Machine-learning estimates, not calculations

formula & method & remark & work of separation [J/m²] \\
\hline
I4/mmm Ca4As2O(101) on I4/m Ga2Te5(100) & ML-estimated r²SCAN+rVV10 & - & 0.67 \\
HfW$_{2}$(111) with a NbSe$_{2}$(0001) overlayer & ML-estimated r²SCAN+rVV10 & - & 2.84 \\
tetragonal BaTiO$_{3}$(210) with a La$_{2}$O$_{2}$Te(103) overlayer & ML-estimated r²SCAN+rVV10 & - & 1.63 \\
P-3m1 Ni2In3(10-10) on Pmmn TaNi3(001) & ML-estimated r²SCAN+rVV10 & - & 3.79 \\
LaOCl(001) with a Ti$_{5}$Te$_{4}$(110) overlayer & ML-estimated r²SCAN+rVV10 & this method failed a lab check: work of separation & 0.28 \\
cubic TaN(100) with an IrO$_{2}$(101) overlayer & ML-estimated r²SCAN+rVV10 & - & 4.26 \\
NbPd$_{3}$(001) with a NiSb(10$\bar{1}$1) overlayer & ML-estimated r²SCAN+rVV10 & - & 3.75 \\
LaGaO$_{3}$(100) with a Ba$_{4}$Sb$_{2}$O(001) overlayer & ML-estimated r²SCAN+rVV10 & - & 1.06 \\
La(111) coating on C49-type ZrSi$_{2}$(001) & ML-estimated r²SCAN+rVV10 & this method has passed no lab check, and failed one on pairs that react & 2.5 \\
Na(110) coating on BaO-terminated cubic perovskite-type BaSnO$_{3}$(001) & ML-estimated r²SCAN+rVV10 & this method failed a lab check: a work of adhesion's change between two substrates & 0.53 \\
Pnma MoGe2(101) on C2/m Nb6C5(021) & ML-estimated r²SCAN+rVV10 & - & 2.87 \\
Pnma LaInO3(100) on Pn-3m Ag2O(110) & ML-estimated r²SCAN+rVV10 & - & 1.26 \\
P(010) with a ZnF$_{2}$(100) overlayer & ML-estimated r²SCAN+rVV10 & - & 0.32 \\
AlInAs$_{2}$(001) [zincblende (100)] with a HoRh(111) overlayer & ML-estimated r²SCAN+rVV10 & this method failed a lab check: work of separation & 2.5 \\
Nb$_{4}$O$_{5}$(201) with a TaP(101) overlayer & ML-estimated r²SCAN+rVV10 & - & 2.54 \\
ScNi$_{2}$(110) with a ZrTe(11$\bar{2}$0) overlayer & ML-estimated r²SCAN+rVV10 & - & 2.69 \\